Properties predicted by machine learning for known or invented materials

We ran ML-r2SCAN on Fr2KCr3F12 (#166) and found that its effective hole mass is 13 m_e.
We ran ML-r²SCAN+U+rVV10 on MgMn3I8 (#166) and found that its effective hole mass is 1.5 m_e.
We ran ML-r²SCAN+rVV10 on Rb2AcLaSe4 (#10) and found that its effective hole mass is 1.2 m_e.
We ran ML-r²SCAN+rVV10 on YVTeS3 (#2) and found that its effective hole mass is 1.2 m_e.